Properties predicted by machine learning:

With ML-r2SCAN with HSE06 band edges, we obtain for an Al atom occupying a Rb lattice site (Al_Rb) in RbYHf₂O₆ in C2/m (remark: further charges may be stable) an acceptor ionization energy (0/-) of 5.17 eV. Calculations on a (1 0 1)-oriented Nb₆N₃O₂ surface in C2/m with ML-r2SCAN yield a surface energy γ of 1.74 J/m². Calculations on SrSn₄Se₆ in P1 with ML-r2SCAN+rVV10 yield an estimated VBM–CBM gap of 0.78 eV. Calculations on Co/Sc site exchange in Mn₂CoSc in Imm2 (charge: 0) with ML-r2SCAN yield a formation energy of a close antisite pair of 1.58 eV. Calculations on Sb in W at 600 K with ML-r2SCAN yield a grain boundary segregation free energy of -1.84 eV. With ML-r2SCAN+rVV10, we obtain for HfB₂(101̄1) on ferroelectric orthorhombic ZrO₂(110), fit 3 (remark: this method failed a lab check) an interface separation energy of 2.04 J/m². Calculations on Sr₄Rh₃O₁₀ in I4/mmm with ML-r2SCAN yield a modulus of rigidity of 74 GPa. With ML-r2SCAN+rVV10, we obtain for Na₂PdS₂ in Cmc2₁ a directionally averaged lattice thermal conductivity κl at room temperature for a monoisotopic composition (Peierls–Boltzmann equation, r2SCAN) of 2.77 W m⁻¹ K⁻¹. With ML-HSE06, we obtain for a Ta atom occupying a vanadium lattice site (Ta_V) in BaAg₂MgV₂O₈ in P3̄ (remark: further charges may be stable) a (+/0) level relative to the valence band maximum of 0.49 eV. Calculations on Sr₆Ca₂NbP₆N₉ in P1 with ML-HSE06 yield a formation energy per atom of -0.97 eV/atom. With ML-r2SCAN+rVV10, we obtain for a (1 1 0)-oriented SiMoSeS₃ surface in P2₁ (from the bulk band edges) an ionization potential (IP) of 5.72 eV. With ML-r2SCAN+U, we obtain for BaSr₃Mn₄O₁₂ in C2/c a mh* of 3.6 mₑ. Calculations on CeMgCo4 in F-43m with ML-r2SCAN, quasi-harmonic to first order yield an average linear CTE at room temperature (r2SCAN) of 16.2 ppm/K. With ML-r2SCAN, we obtain for the (103) surface of TiNiPd6 in P4/mmm a surface energy γ of 1.76 J/m². Calculations on a (0001)-oriented ScInP₂S₈ surface in R32 with ML-RPBE yield a DFT-RPBE adsorption energy E_ads of N of 2.07 eV. Calculations on a (1 1 0)-oriented AgPtSbS₂ surface in Cmc2₁ with ML-r2SCAN yield a surface energy γ of 0.50 J/m². Calculations on a Ge self-interstitial (Geᵢ) in Hf₃GeO₈ in P4̄3m with ML-HSE06 (remark: further charges may be stable) yield an acceptor ionization energy (0/-) of 4.45 eV. Calculations on an amorphous SiO₂–HfO₂ dielectric stack incorporating a layer of Tb–Ta–O with cation fractions of 75% Tb and 25% Ta with ML-r2SCAN (remark: a learned potential made the glass; this method failed a lab check; the HfO2 is largely crystalline) yield a ΔVth of -0.288 V. Calculations on La₅BiTe₄ in R3̄m with ML-r2SCAN yield a modulus of rigidity of 26.5 GPa. Calculations on the junction between InAlP (In fraction 0.625) and GaAsSb (Sb fraction 0.9375) grown on InP(001) with ML-HSE06+SOC (remark: this method failed a lab check) yield a barrier height for holes going from In₀.₆₂₅Al₀.₃₇₅P to GaAs₀.₀₆₂₅Sb₀.₉₃₇₅ of -1.29 eV. Calculations on BaTa₂MnB₂O₁₀ in P3̄m1 (T = 300 K) with ML-r2SCAN+U yield a lattice contribution to thermal conductivity in the isotopically pure limit of 3.4 W m⁻¹ K⁻¹. Calculations on a (011̄5)-oriented HfNb₂C₂ surface in R3̄m with ML-r2SCAN yield a work function of 4.09 eV. Calculations on Rb2Ni3S4 in Fmmm with ML-r2SCAN yield an estimated VBM–CBM gap of 1.08 eV. Calculations on the junction between Sr₀.₅Ca₀.₅TiO₃ and SrSn₀.₂₅Ti₀.₇₅O₃ grown on SrTiO₃(001) with an ML model of a dielectric-dependent hybrid+SOC (remark: this method failed a lab check) yield a barrier height for electrons going from Sr₀.₅Ca₀.₅TiO₃ to SrSn₀.₂₅Ti₀.₇₅O₃ of -0.06 eV. With ML-r2SCAN+rVV10, we obtain for a (1 1 0)-oriented Cd₂MgSe₃ surface in Imm2 an ionization potential (IP) of 6.28 eV. With ML-HSE06, we obtain for CoSc6Br10 in P-1 an estimated VBM–CBM gap of 0.86 eV. Calculations on Li₂Se₃ in Pbcn with ML-r2SCAN+rVV10 yield an estimated VBM–CBM gap of 1.05 eV. Calculations on monolayer WSe2 on Ag(100) with ML-r2SCAN+rVV10 yield a Wad (unrelaxed) of 0.68 J/m². With ML-r2SCAN, we obtain for InMo₃Re₃Te₈ in R3 a formation energy per atom of -0.16 eV/atom. Calculations on KTaO3/BiSc0.5Lu0.5O3 on SrZr0.25Sn0.75O3(001) with an ML model of a dielectric-dependent hybrid+SOC (remark: this method failed a lab check) yield a barrier height for electrons going from KTaO₃ to BiSc₀.₅Lu₀.₅O₃ of 0.74 eV. With ML-HSE06, we obtain for interstitial N in Mg3Si2GeN6 in C2/c (remark: further charges may be stable) an acceptor ionization energy (0/-) of 2.40 eV. Calculations on a-Zn₀.₆₅In₀.₁₈Hf₀.₀₉Ga₀.₀₈O₁.₂₂ with ML-r2SCAN+rVV10 (remark: a learned potential made the glass) yield a material density of 6.32 g/cc.